Estimates for ideal, clean interfaces

Q: What does surrogate r²SCAN+rVV10 give for the Ba2ZrO4(001)/K3As(0001) interface?
A: The work of separation is 0.4 J/m².

Q: What does surrogate r²SCAN+rVV10 give for P63/mmc Ru(0001) on Im-3m Ta(110)?
A: The work of separation is 5.83 J/m².

Task: estimate the surrogate r²SCAN+rVV10 result for Fm-3m HoS(100) on P6/mmm LaCu2(10-11).
Answer: work of separation 1.46 J/m²

Q: What does surrogate r²SCAN+rVV10 give for the FePt(001)/tetragonal HfO2(101) interface (remark: this method failed a lab check: work of separation)?
A: The work of separation is 1.8 J/m².

Task: estimate the surrogate r²SCAN+rVV10 result for CaTiO3(100) covered by CoAl(110) (remark: this method failed a lab check: a work of adhesion's change between two substrates).
Answer: work of separation 1.07 J/m²

Q: What does surrogate r²SCAN+rVV10 give for the NbC(100)/W2C(010) interface?
A: The work of separation is 3.62 J/m².

Task: estimate the surrogate r²SCAN+rVV10 result for Immm CsS(011) on P63/mmc BaAgSb(0001).
Answer: work of separation 0.61 J/m²

Task: estimate the surrogate r²SCAN+rVV10 result for HfSi2(101) covered by Pt(111) (remark: this method has passed no lab check, and failed one on pairs that react).
Answer: work of separation 4.28 J/m²

Task: estimate the surrogate r²SCAN+rVV10 result for the TlF3(010)/MgH2(100) interface.
Answer: work of separation 2.32 J/m²

Task: estimate the surrogate r²SCAN+rVV10 result for Fm-3m ZrB12(110) on Fm-3m CaF2(110) (remark: this method failed a lab check: work of separation).
Answer: work of separation 1.22 J/m²

Q: What does surrogate r²SCAN+rVV10 give for the NdSb(100)/NdSe(100) interface?
A: The work of separation is 0.88 J/m².

Q: What does surrogate r²SCAN+rVV10 give for the Ni2Si(001)/Ru(0001) interface?
A: The work of separation is 4.58 J/m².

Task: estimate the surrogate r²SCAN+rVV10 result for ThO2(111) covered by Cr(110) (remark: this method failed a lab check: a work of adhesion's change between two substrates).
Answer: work of separation 1.75 J/m²

Task: estimate the surrogate r²SCAN+rVV10 result for the HfB2(10-11)/In2Ge2O7(010) interface (remark: this method failed a lab check: work of separation).
Answer: work of separation 1.95 J/m²

Task: estimate the surrogate r²SCAN+rVV10 result for Pmmn Cu3Sn(100) on I4/mmm NbPd3(001).
Answer: work of separation 3.4 J/m²

Task: estimate the surrogate r²SCAN+rVV10 result for R-3m PdCoO2(0001) on P63/mmc Pt2B(0001).
Answer: work of separation 4.35 J/m²

Task: estimate the surrogate r²SCAN+rVV10 result for Pm-3m TbHg(111) on Fm-3m Co(111).
Answer: work of separation 3.11 J/m²

Task: estimate the surrogate r²SCAN+rVV10 result for the Ge2Sb2Te5(0001)/SrF2(111) interface.
Answer: work of separation 0.28 J/m²

Q: What does surrogate r²SCAN+rVV10 give for Pm-3n Mo3Si(100) on P-43m Cu3VSe4(100) (remark: this method failed a lab check: work of separation)?
A: The work of separation is 1.84 J/m².

Q: What does surrogate r²SCAN+rVV10 give for Fm-3m Li2Te(110) on Pmn21 Ag3PS4(100)?
A: The work of separation is 0.69 J/m².

Task: estimate the surrogate r²SCAN+rVV10 result for the Cr3C(001)/tetragonal HfO2(101) interface (remark: this method failed a lab check: work of separation).
Answer: work of separation 2.59 J/m²

Q: What does surrogate r²SCAN+rVV10 give for the Ti5Si4(001)/Mo3Si(110) interface?
A: The work of separation is 4.76 J/m².

Q: What does surrogate r²SCAN+rVV10 give for the GdSb(100)/TbZn(111) interface?
A: The work of separation is 2.07 J/m².

Q: What does surrogate r²SCAN+rVV10 give for the CrB4(001)/monoclinic MoO2(100) interface?
A: The work of separation is 2.55 J/m².

Task: estimate the surrogate r²SCAN+rVV10 result for the Fe3Al(100)/Ba3As2O8(0001) interface (remark: this method failed a lab check: work of separation).
Answer: work of separation 0.58 J/m²

Task: estimate the surrogate r²SCAN+rVV10 result for the TiAl3(001)/NbAu2(10-10) interface.
Answer: work of separation 4.29 J/m²

Q: What does surrogate r²SCAN+rVV10 give for the ScAl3(100)/CaCl2(010) interface (remark: this method failed a lab check: work of separation)?
A: The work of separation is 0.66 J/m².

Q: What does surrogate r²SCAN+rVV10 give for the TlBr(110)/CaF2(110) interface?
A: The work of separation is 0.72 J/m².

Task: estimate the surrogate r²SCAN+rVV10 result for the Th(111)/TaSb2(10-1) interface.
Answer: work of separation 2.09 J/m²

Q: What does surrogate r²SCAN+rVV10 give for the Hf2Ge(112)/K3Bi(0001) interface (remark: this method failed a lab check: work of separation)?
A: The work of separation is 1.1 J/m².

Task: estimate the surrogate r²SCAN+rVV10 result for P-31c Ti6O(10-10) on I41/a HfGeO4(001) (remark: this method failed a lab check: work of separation).
Answer: work of separation 3.66 J/m²

Task: estimate the surrogate r²SCAN+rVV10 result for Ca-terminated CaTiO3(010) covered by Rh(001) (remark: this method failed a lab check: a work of adhesion's change between two substrates).
Answer: work of separation 1.31 J/m²